ML-r2SCANh gives NaTlS2 (Pna21) an electronic permittivity of 4.74.